Surrogate-model predictions for possibly hypothetical materials (not simulated directly).

[ML-DFT-PBEsol] L12 Hf3Al: shear modulus μ = 67 GPa
[ML-r2SCAN+rVV10] K2Ag2PdCl6 [C2/m]: predicted bandgap energy = 1.48 eV
[ML-r2SCAN+U] TeNb2O7 [Cmcm]: predicted bandgap energy = 2.24 eV
[ML-DFT (r2SCAN)] Ta3Ge [Pm-3n], (210) surface: workfunction = 4.16 eV
[ML-DFT (r2SCAN)] ZrMn6Cu6Ge9 [P-6m2]: bare plasma frequency ω_pl = 2.50 eV
[ML-DFT (r2SCAN)] TiGe2/AlN(000-1) interface: interfacial energy γ = 2.03 J/m²
[ML-DFT (r2SCAN)] CsSb(SeO4)2 [C2/m]: E_form = -1.06 eV per atom
[ML-DFT (r2SCAN)] Sc2Ge [I4/mcm]: orientation-averaged linear expansion coefficient α(300 K) = 11.3 10⁻⁶/K